Estimates for ideal, clean interfaces

ScB2 (11-20) (P6/mmm) deposited on Gd2BiO2 (001) (I4/mmm); estimated r2SCAN+rVV10; work of separation per unit area 2.35 J m⁻²
ZrPtGe (001) (Pnma) deposited on ZrRh3 (100) (Pm-3m); estimated r2SCAN+rVV10; work of separation per unit area 4.35 J m⁻²
Pnma PtSi(101) on P63/mcm Zr5Ge3(10-10); estimated r2SCAN+rVV10; work of separation per unit area 3.76 J m⁻²
Ti3AlN (100) (Pm-3m) deposited on LaMg3 (100) (Fm-3m); estimated r2SCAN+rVV10; work of separation per unit area 1.77 J m⁻²